Q: What does ML-r²SCAN give for CsTlSe in P21/m?
A: The shear modulus G is 5 GPa.